Neural-network predictions for materials that may not exist.

compound & symmetry & system & functional & remark & result \\
\hline
Ag$_7$CuCr$_8$Hf$_8$S$_{32}$ & P1 & - & ML-DD-RSH-CAM & - & estimated electronic band gap 1.52 eV \\
CoPt deposited on amorphous HfO$_2$ & - & - & ML-r2SCAN & a learned potential made the glass & unrelaxed interfacial separation energy per unit area 1.79 J/m² \\
Bi$_2$Te$_2$S & P$\bar{3}$m1 & point defect V$_\text{S}$, growth conditions giving the lowest defect formation energy & ML-r2SCAN with HSE06 band edges & further charges may be stable & defect formation energy E^f for a mid-gap Fermi level 0.66 eV \\
FeNb$_3$Se$_8$ & P$\bar{3}$m1 & - & ML-PBEsol & - & electron-phonon resistivity at 300 K 137 μΩ·cm \\
Ru$_2$ScSn(110) & Fm$\bar{3}$m & - & ML-r2SCAN & - & surface energy σ 1.92 J/m² \\
CuAuSe & Cmme & - & ML-r2SCAN+rVV10 & - & shear modulus of elasticity 10.4 GPa \\
Fm-3m TiN(100) on P-6m2 MoP(10-10) & - & - & ML-r2SCAN+rVV10 & this method failed a lab check & separation work 1.63 J/m² \\
RbK(OH)Cl(001) & P2$_1$/m & - & ML-r2SCAN & - & surface energy σ 0.17 J/m² \\
amorphous Cu89K11 oxide & - & - & ML-r2SCAN+rVV10 & a learned potential made the glass & elastic modulus 58 GPa \\
Li$_3$Ga$_9$O$_{16}$ & P$\bar{1}$ & - & ML-r2SCAN+U+rVV10 & - & compression modulus 140 GPa \\
Zn2V3O8 & P4332 & - & ML-r2SCAN+U & - & effective mass of electrons 4.9 m0 \\
a-SiO$_2$/a-HfO$_2$ interface with P–Ag oxide interlayer (cation ratio 75:25) & - & - & ML-r2SCAN & a learned potential made the glass; this method failed a lab check; the HfO2 is largely crystalline & Vth change -0.787 V \\
C$_4$H$_4$Ag$_2$O$_4$S & P2$_1$/c & - & ML-r2SCAN & - & effective mass of electrons 2.27 m0 \\
amorphous indium zinc germanium oxide (In$_{0.43}$Zn$_{0.29}$Ge$_{0.28}$O$_{1.495}$) & - & - & ML-r2SCAN & a learned potential made the glass & static dielectric constant 13.2 \\
β-(Al$_{0.625}$Ga$_{0.375}$)$_2$O$_3$/β-Al$_{1.25}$In$_{0.25}$Ga$_{0.5}$O$_3$ heterostructure on β-Ga$_2$O$_3$($\bar{2}$01) & - & - & an ML model of a dielectric-dependent hybrid+SOC & this method failed a lab check & ΔE$_v$ (first layer relative to the second layer) -0.17 eV \\
Sc$_2$Ni$_2$Cu & I4/mmm & copper–nickel anti-site defect pair, charge: 0 & ML-r2SCAN & - & ΔE for site exchange of a nearby atom pair 0.06 eV \\